Estimated by a model fitted to DFT

formula & case & theory & remark & result \\
\hline
β-Si3N4 & Al on Si's site next to interstitial Li & surrogate HSE06 & - & binding energy for Al_Si(-1) + Li_i(+1) → Al_Si–Li_i(0) 0.77 eV \\
α-Al2O3 & Mn in place of one Al atom beside a C_Al substitution & ML-HSE06 & shallow levels aren't counted & thermodynamic charge transition level (+2/+1) from the valence band 1.89 eV \\
SiGe, ordered as zinc blende (the real alloy is random) & Pt substituting for Si as a nearest neighbour of Re occupying one Si site & ML-HSE06 & - & binding energy (positive if they attract) (Pt_Si(-1) + Re_Si(+1) → Pt_Si–Re_Si(0)) 0.56 eV \\
bixbyite In2O3 & nearest-neighbor pair of an extra, interstitial O atom and substitutional Ca on the In sublattice & ML-estimated HSE06 & shallow levels aren't counted & ε(+1/0) referenced to the valence band edge 1.24 eV \\
ZrSiO4 & mobile interstitial N in the -1 charge state, zircon-type & surrogate r2SCAN & - & long-range migration barrier 1.27 eV \\
hexagonal La2O3 & Cl_O with a neighbouring V_O in charge state +3 & surrogate HSE06 & - & long-range migration barrier 1.37 eV \\
monoclinic HfO2 & As on Hf's site next to interstitial N & ML-predicted HSE06 & - & association energy for As_Hf(-1) + N_i(-1) → As_Hf–N_i(-2) 1 eV \\
zinc-blende InP & P substituting for In with interstitial Li as its nearest neighbour & ML-predicted HSE06 & - & binding energy (Fermi level at the conduction band's bottom) 0.46 eV \\